These calculated values have been blurred a little, so none is exact.

For the Si-vacancy pair (Si<sub>Hf</sub>–V<sub>O</sub>) in ordered Hf<sub>0.5</sub>Zr<sub>0.5</sub>O<sub>2</sub> (#7, ordered alloy) (remark: some electrons of Si_Hf(-2) may be the host's own), we find the approximate HSE06 hybrid DFT complex binding energy for Si<sub>Hf</sub><sup>2-</sup> + V<sub>O</sub><sup>0</sup> -> (Si<sub>Hf</sub>–V<sub>O</sub>)<sup>2-</sup> (isolated defects minus complex) to be 0.9 eV.
For a system consisting of the F-O pair (F<sub>O</sub>–O<sub>i</sub>) in ferroelectric orthorhombic HfO<sub>2</sub> (remark: the host may rearrange around F_O–O_i(+2); the host may rearrange around O_i(+2)), the approximate HSE06 hybrid DFT complex binding energy for Fermi level at the host's own trapped hole's level (isolated defects minus complex) is about -0.89 eV.
Using approximate HSE06 hybrid DFT, we find that the complex binding energy for n-type limit, E<sub>F</sub> = E<sub>c</sub> (isolated defects minus complex) for the O-vacancy pair (O<sub>C</sub>–V<sub>C</sub>) in 3C-SiC is 2.32 eV.
The approximate HSE06 hybrid DFT data give the complex binding energy for E<sub>F</sub> = E<sub>v</sub> + E<sub>g</sub>/2 (isolated defects minus complex) for Al on Si's site next to Bi on Si's site in diamond cubic Si (Fd-3m) as 0.5 eV.
Approximate r2SCAN meta-GGA | the C-P pair (C<sub>N</sub>–P<sub>N</sub>) in wurtzite GaN | complex binding energy for C<sub>N</sub><sup>0</sup> + P<sub>N</sub><sup>+</sup> -> (C<sub>N</sub>–P<sub>N</sub>)<sup>+</sup> (isolated defects minus complex) | about 1.02 eV
According to approximate HSE06 hybrid DFT, the complex binding energy for Fermi level at the host's own trapped hole's level (isolated defects minus complex) for Ti on Zr's site next to Y on Zr's site in monoclinic ZrO2 (P21/c) (remark: the host may rearrange around Ti_Zr–Y_Zr(+1); the host may rearrange around Ti_Zr(+2); the host may rearrange around Y_Zr(+1)) equals about -0.1 eV.
The complex binding energy for n-type limit, E<sub>F</sub> = E<sub>c</sub> (isolated defects minus complex) for interstitial H next to interstitial H in monoclinic HfO2 (P21/c), according to approximate HSE06 hybrid DFT, is 0.14 eV.
The approximate r2SCAN meta-GGA prediction for the complex binding energy for Sr<sub>Hf</sub><sup>2+</sup> + Ti<sub>Hf</sub><sup>0</sup> -> (Sr<sub>Hf</sub>–Ti<sub>Hf</sub>)<sup>2+</sup> (isolated defects minus complex) of the Sr-Ti pair (Sr<sub>Hf</sub>–Ti<sub>Hf</sub>) in HfO<sub>2</sub> (#29) (remark: the host may rearrange around Sr_Hf–Ti_Hf(+2); the host may rearrange around Sr_Hf(+2)) is 0.3 eV.
For the complex binding energy for n-type limit, E<sub>F</sub> = E<sub>c</sub> (isolated defects minus complex) of the N-vacancy pair (N<sub>O</sub>–V<sub>O</sub>) in rutile SnO<sub>2</sub> (#136), approximate HSE06 hybrid DFT yields 0.74 eV.
For reference, the approximate r2SCAN meta-GGA complex binding energy for As<sub>Ga</sub><sup>2+</sup> + Mg<sub>Ga</sub><sup>-</sup> -> (As<sub>Ga</sub>–Mg<sub>Ga</sub>)<sup>+</sup> (isolated defects minus complex) for As on Ga's site next to Mg on Ga's site in zinc-blende GaAs (F-43m) is about 0.44 eV.
The approximate HSE06 hybrid DFT value of the complex binding energy for p-type limit, E<sub>F</sub> = E<sub>v</sub> (isolated defects minus complex) for F on O's site next to a vacancy of O in ZrSiO4 (I41/amd) is about 0.2 eV.
What does approximate HSE06 hybrid DFT give for the complex binding energy for n-type limit, E<sub>F</sub> = E<sub>c</sub> (isolated defects minus complex) of Si on In's site next to a vacancy of As in CuAu-I ordered InGaAs2 (P-4m2, an ordered alloy) (remark: the host may rearrange around Si_In–v_As(0))? -0.01 eV.
What does approximate HSE06 hybrid DFT give for the complex binding energy for n-type limit, E<sub>F</sub> = E<sub>c</sub> (isolated defects minus complex) of the Al-La pair (Al<sub>Hf</sub>–La<sub>Hf</sub>) in monoclinic HfO<sub>2</sub>? 0.33 eV.
